At the ML-r2SCAN with HSE06 band edges level, Sm on Ca's site in Ca2TaCd2C2N7 (space group P-1) (remark: further charges may be stable; 4f levels left out) shows a (0/+) donor level above the valence band of 3.0 eV.
At the ML-r²SCAN level, AlMoZnN (space group P63mc) shows a ΔEf of -0.4 eV/atom.